Machine-learning estimates (not calculations).

ML-r2SCAN run on ScCoC2 in #38 finished: λ at the reflectance dip = 558 nm
ML-r2SCAN run on Gd2SiO5 in #62 finished: ⟨ω_ph⟩ = 388 1/cm
ML-r2SCAN run on Y2Pd2PtO in #25 finished: v_l = 4.24 km/s
ML-r2SCAN run on InGa3P4 in #136 finished: electron polaron binding energy E_p = 10 meV